CuRhS4 (C2/m) by ML-DFT (r2SCAN) => lowest-energy plasmon 22 eV